Neural-network predictions for real and hypothetical materials

Formula; Functional; Remark; Work of separation [J/m²]
cubic LaZn(110)/cubic SrTiO3(100); ML-r2SCAN+rVV10; this method failed a lab check; 2.4